Crystal	Symmetry	Case	Functional	Remark	Result
cubic YPt3 (100)/cubic PbS (100) Schottky contact	-	-	ML-r²SCAN+rVV10 with HSE06 band edges	this method failed a lab check	Schottky barrier height for electrons 0.1 eV
Sc3TaGa21Ru	P4/mmm, tetragonal	-	ML-r²SCAN	-	predicted energy gap 0.0 eV
C20H20N2O6	P-1, triclinic	-	ML-r²SCAN	-	high-frequency dielectric constant 3.0
BaCr2(P2O7)2	P-1, triclinic	(-112) surface plane, from the bulk band edges	ML-HSE	-	ionisation energy 8.3 eV